| compound | space group | system | theory | net moment change [μB] |
|---|---|---|---|---|
| Cs₃Y(PO₄)₂ | P2₁ | neutral v_{Y} center, Y-rich chemical potentials | ML-r2SCAN | 1.55 |
| Ba₂VGe₂O₈ | P4bm | neutral Va_{Ba} center, Ba-rich chemical potentials | ML-r2SCAN+U | 0.03 |
| Ba₆MgSi₂ | Immm | neutral v_{Si} center, Si-rich chemical potentials | ML-r2SCAN | 0.02 |
| VCo₂B | Pnma | neutral Va_{V} center, V-rich chemical potentials | ML-r2SCAN | 0.64 |